Estimates, from a fitted model

# ML-estimated dielectric constant; ML-estimated formation energy [eV/atom]; ML-estimated tensile modulus [GPa]
Nb2PtO7 | 22.3, -2.2, 190
HoTiTaS6 | 42.5, -1.5, 71
LuSbO4 | 13.9, -2.7, 185
B0.06Sb1.94Se3 | 79, -0.25, 33.0
Sr2NiSi2O7 | 8.4, -3.0, 120
Rb0.6K0.4NbO3 | 100, -2.7, 126
SrIr(SiO3)3 | 7.1, -2.7, 121
Sr2CdSi2O7 | 9.2, -3.0, 115